Machine-learning estimates, not calculations

| Compound | Method | Remark | Result |
|---|---|---|---|
| P6/mmm VB2(10-11) on Im-3m W(100) | estimated r²SCAN+rVV10 | - | work of separation per unit area 4.83 J/m2 |
| LaZn(110) [Pm$\bar{3}$m]/NdCd(111) [Pm$\bar{3}$m] stack | estimated r²SCAN+rVV10 | - | work of separation per unit area 1.81 J/m2 |
| Fm-3m Ac(111) on P4mm PbTiO3(100) | estimated r²SCAN+rVV10 | this method failed a lab check: work of separation | work of separation per unit area 2.24 J/m2 |
| FeNi$_3$(110) [Pm$\bar{3}$m]/ruthenium(10$\bar{1}$1) [P6$_3$/mmc] stack | estimated r²SCAN+rVV10 | - | work of separation per unit area 5.13 J/m2 |
| gold(001) coating on Co-terminated cobalt monosilicide (111) (FeSi structure) | estimated r²SCAN+rVV10 | this method has passed no lab check, and failed one on pairs that react | interface separation energy 2.63 J/m2 |
| scandium(III) sulfide (001) [Fddd]/LiAlSi(110) [F$\bar{4}$3m] stack | estimated r²SCAN+rVV10 | - | work of separation per unit area 0.81 J/m2 |
| Fm-3m Cu(110) on Fm-3m PaAs(100) | estimated r²SCAN+rVV10 | - | work of separation per unit area 2.21 J/m2 |
| strontium nitride bromide (10$\bar{1}$1) [R$\bar{3}$m]/samarium oxysulfide (01$\bar{1}$1) [P$\bar{3}$m1] stack | estimated r²SCAN+rVV10 | - | work of separation per unit area 0.79 J/m2 |
| Co$_2$AlSi$_2$(11$\bar{2}$0) [P$\bar{3}$m1]/zirconium oxysulfide (110) [P2$_1$3] stack | estimated r²SCAN+rVV10 | this method failed a lab check: work of separation | work of separation per unit area 1.37 J/m2 |
| NbAu$_2$(10$\bar{1}$0) [P6/mmm]/LaMg$_2$(111) [Fd$\bar{3}$m] stack | estimated r²SCAN+rVV10 | - | work of separation per unit area 2.9 J/m2 |
| I41md NbAs(001) on P213 FeSi(100) | estimated r²SCAN+rVV10 | this method failed a lab check: work of separation | work of separation per unit area 4.42 J/m2 |
| ytterbium disilicide (11$\bar{2}$0) [P6/mmm]/dicesium trisulfide (110) [Cmc2$_1$] stack | estimated r²SCAN+rVV10 | this method failed a lab check: work of separation | work of separation per unit area 0.58 J/m2 |
| R-3m RbLaO2(0001) on P21/m PbTi3O7(001) | estimated r²SCAN+rVV10 | - | work of separation per unit area 0.58 J/m2 |
| platinum diselenide (0001) [P$\bar{3}$m1]/YGa$_2$(0001) [P6/mmm] stack | estimated r²SCAN+rVV10 | - | work of separation per unit area 2.12 J/m2 |
| P63/mmc Ti(10-11) on Fd-3m PrPt2(100) | estimated r²SCAN+rVV10 | - | work of separation per unit area 4.18 J/m2 |
| palladium diarsenide (100) [Pa$\bar{3}$]/chrome carbide (001) [Pnma] stack | estimated r²SCAN+rVV10 | - | work of separation per unit area 3.03 J/m2 |
| Cu$_3$Au(111) coating on yttrium oxyfluoride (0001) (rhombohedral oxyfluoride structure) | estimated r²SCAN+rVV10 | this method failed a lab check: a work of adhesion's change between two substrates | interface separation energy 0.42 J/m2 |
| silver(001) coating on TiAl-terminated Ti$_3$AlN(111) (antiperovskite structure) | estimated r²SCAN+rVV10 | this method has passed no lab check, and failed one on pairs that react | interface separation energy 2.76 J/m2 |
| Ti$_2$AlC(0001) [P6$_3$/mmc]/tantalum diboride (10$\bar{1}$2) [P6/mmm] stack | estimated r²SCAN+rVV10 | - | work of separation per unit area 4.28 J/m2 |
| diyttrium carbide (0001) [R$\bar{3}$m]/sodium bismuthate (0001) [R$\bar{3}$] stack | estimated r²SCAN+rVV10 | this method failed a lab check: work of separation | work of separation per unit area 6.61 J/m2 |
| Pd$_5$B$_2$(100) [C2/c]/indium monotelluride (110) [Fm$\bar{3}$m] stack | estimated r²SCAN+rVV10 | - | work of separation per unit area 2.02 J/m2 |
| molybdenum disilicide (001) [I4/mmm]/Ti$_3$Se$_4$(10$\bar{1}$0) [P6$_3$/m] stack | estimated r²SCAN+rVV10 | - | work of separation per unit area 1.72 J/m2 |
| nickel monoboride (111) [Cmcm]/nickel monoaluminide (110) [Pm$\bar{3}$m] stack | estimated r²SCAN+rVV10 | - | work of separation per unit area 3.36 J/m2 |
| iron diarsenide (010) [Pnnm]/rubidium sulfide (110) [Fm$\bar{3}$m] stack | estimated r²SCAN+rVV10 | - | work of separation per unit area 0.41 J/m2 |
| pentatitanium trisilicide (10$\bar{1}$1) [P6$_3$/mcm]/zirconium diboride (11$\bar{2}$0) [P6/mmm] stack | estimated r²SCAN+rVV10 | - | work of separation per unit area 3.99 J/m2 |
| vanadium(110) [Im$\bar{3}$m]/CoGa$_3$(100) [P4$_2$/mnm] stack | estimated r²SCAN+rVV10 | - | work of separation per unit area 3.73 J/m2 |
| Im-3m Na(110) on Fm-3m LaSe(100) | estimated r²SCAN+rVV10 | - | work of separation per unit area 0.42 J/m2 |
| MgAu(110) [Pm$\bar{3}$m]/potassium hexachlorostannate (110) [Fm$\bar{3}$m] stack | estimated r²SCAN+rVV10 | this method failed a lab check: work of separation | work of separation per unit area 0.91 J/m2 |
| ruthenium dioxide (101) [P4$_2$/mnm]/zirconium nitride (100) [Fm$\bar{3}$m] stack | estimated r²SCAN+rVV10 | - | work of separation per unit area 3.11 J/m2 |
| I4/mcm AgAuF4(100) on P-3m1 Cs2PtC2(10-10) | estimated r²SCAN+rVV10 | - | work of separation per unit area 0.86 J/m2 |
| aluminum antimonide (110) [F$\bar{4}$3m]/yttrium disilicate (010) [C2/m] stack | estimated r²SCAN+rVV10 | - | work of separation per unit area 0.43 J/m2 |
| Ti$_3$AlN(100) [Pm$\bar{3}$m]/Co$_2$MnGa(100) [Fm$\bar{3}$m] stack | estimated r²SCAN+rVV10 | - | work of separation per unit area 5.38 J/m2 |